Surrogate-model predictions

Calculations on the (C$_\text{O}$ + Ga$_\text{Mg}$) complex in magnesium oxide [Fm$\bar{3}$m, No. 225] with ML-predicted HSE06 yield a binding energy (positive if they attract) (C_O(+2) + Ga_Mg(+1) → C_O–Ga_Mg(+3)) of -0.08 eV.
With ML-estimated HSE06, we obtain for Sr on Al's site next to interstitial Be in wurtzite AlN [P63mc] a binding energy (positive if they attract) (between neutral defects) of 3.22 eV.
Calculations on the (C$_\text{La}$ + Sc$_\text{La}$) complex in A-lanthanum oxide with surrogate HSE06 (remark: shallow levels aren't counted) yield a transition level above valence band (+2/+1) of 0.71 eV.
With estimated HSE06, we obtain for the (Te$_\text{O}$ + F$_\text{i}$) complex in HZO [Pc, No. 7] (ordered arrangement of the alloy atoms) a binding energy (positive if they attract) (Fermi level at mid-gap) of 0.67 eV.
With estimated HSE06, we obtain for the (In$_\text{Ga}$ + N$_\text{i}$) complex in CuAu-I ordered InGaAs$_{2}$ (ordered arrangement of the alloy atoms) a binding energy (positive if they attract) (In_Ga(0) + N_i(-1) → In_Ga–N_i(-1)) of 0.14 eV.
With estimated HSE06, we obtain for the (Sc$_\text{Hf}$ + Ta$_\text{Hf}$) complex in hafnium oxide [Pca2$_{1}$, No. 29] (remark: shallow levels aren't counted) a transition level above valence band (0/-1) of 4.85 eV.
With ML-HSE06, we obtain for the (Cd$_\text{Zn}$ + V$_\text{Zn}$) complex in cubic zinc telluride (remark: shallow levels aren't counted) a transition level above valence band (-1/-2) of 0.54 eV.
Calculations on the (F$_\text{i}$ + Ga$_\text{i}$) complex in monoclinic gallium oxide with ML-HSE06 yield a binding energy (positive if they attract) (F_i(0) + Ga_i(+3) → F_i–Ga_i(+3)) of 0.38 eV.
Calculations on the (Be$_\text{Al}$ + Mg$_\text{Al}$) complex in alpha-alumina with surrogate HSE06 (remark: shallow levels aren't counted) yield a transition level above valence band (+2/+1) of 0.12 eV.
With ML-predicted HSE06, we obtain for a defect pair of a substitutional N dopant and a substitutional Mn dopant in cubic diamond (C) a binding energy (positive if they attract) (Mn_C(+1) + N_C(+1) → Mn_C–N_C(+2)) of 0.97 eV.
Calculations on the (Si$_\text{Ge}$ + Fe$_\text{i}$) complex in diamond-cubic germanium with estimated HSE06 yield a binding energy (positive if they attract) (Si_Ge(0) + Fe_i(+1) → Si_Ge–Fe_i(+1)) of 0.07 eV.
Calculations on the (Pd$_\text{Si}$ + Pd$_\text{Si}$) complex in diamond cubic silicon with ML-predicted HSE06 yield a binding energy (positive if they attract) (Pd_Si(-1) + Pd_Si(0) → Pd_Si–Pd_Si(-1)) of 1.25 eV.
With ML-predicted HSE06, we obtain for the (Ge$_\text{Si}$ + P$_\text{Si}$) complex in 3C-silicon carbide a binding energy (positive if they attract) (between neutral defects) of -0.01 eV.
With ML-HSE06, we obtain for the (W$_\text{Ga}$ + Mn$_\text{i}$) complex in cubic gallium antimonide (remark: shallow levels aren't counted) a transition level above valence band (+2/+1) of 0.17 eV.
Calculations on Mg on Mo's site next to interstitial Cu in 2H-MoS2 [P63/mmc] with ML-HSE06 (remark: shallow levels aren't counted) yield a transition level above valence band (0/-1) of 0.19 eV.
With ML-estimated HSE06, we obtain for the (Ga$_\text{O}$ + Sn$_\text{In}$) complex in c-indium oxide (remark: shallow levels aren't counted) a transition level above valence band (+6/+4) of 0.91 eV.
With surrogate HSE06, we obtain for In on Si's site next to interstitial Cr in β-Si3N4 [P63/m] (remark: shallow levels aren't counted) a transition level above valence band (-1/-2) of 5.5 eV.
With ML-HSE06, we obtain for interstitial Cl next to interstitial N in ZrSiO4 [I41/amd] (remark: shallow levels aren't counted) a transition level above valence band (+4/+3) of 0.32 eV.
With estimated HSE06, we obtain for the (B$_\text{Zr}$ + Na$_\text{Zr}$) complex in baddeleyite (zirconia) a binding energy (positive if they attract) (B_Zr(0) + Na_Zr(-1) → B_Zr–Na_Zr(-1)) of 1.47 eV.
Calculations on the (B$_\text{Ge}$ + Ti$_\text{Ge}$) complex in hexagonal germanium dioxide with surrogate HSE06 yield a binding energy (positive if they attract) (between neutral defects) of 0.32 eV.
With estimated HSE06, we obtain for the (La$_\text{In}$ + V$_\text{Zn}$) complex in IGZO [P2/m, No. 10] (ordered arrangement of the alloy atoms) (remark: shallow levels aren't counted) a transition level above valence band (+1/-2) of 1.23 eV.
Calculations on migration of the Hf$_\text{Ti}$–V$_\text{Ti}$ pair in rock-salt titanium nitride [Fm$\bar{3}$m, No. 225] with ML-r2SCAN yield a migration barrier of 4.57 eV.
With surrogate r2SCAN, we obtain for migration of the Ta interstitial in zircon-type hafnium silicate [I4$_{1}$/amd, No. 141] (q=+3) a migration barrier of 0.61 eV.
Calculations on the (Cu$_\text{Si}$ + Hf$_\text{Si}$) complex in α-quartz silica [P3$_{2}$21, No. 154] with estimated HSE06 yield a binding energy (positive if they attract) (between neutral defects) of 0.79 eV.